Surrogate-model predictions

When the Te-Ga pair (Te_P–Ga_P) in indium phosphide InP is calculated with ML-estimated HSE06, the E_b for (Ga_P–Te_P)[0] formed from Ga_P[1−] + Te_P[1+] (energy released on pairing) is 0.35 eV.
When the W-Cl pair (W_Zr–Cl_O) in m-O2Zr is calculated with estimated HSE06, the E_b for (Cl_O–W_Zr)[2−] formed from Cl_O[1−] + W_Zr[1−] (energy released on pairing) is 1.02 eV.
We ran ML-HSE06 on the Co-W pair (Co_i–W_In) in cubic In2O3 and found that its E_b for (W_In–Co_i)[5+] formed from W_In[3+] + Co_i[2+] (energy released on pairing) is -2.02 eV.
When the Ti-O pair (Ti_Ga–O_N) in gallium nitride GaN is calculated with estimated HSE06, the E_b for E_F = E_v + E_g/2 (energy released on pairing) is -0.59 eV.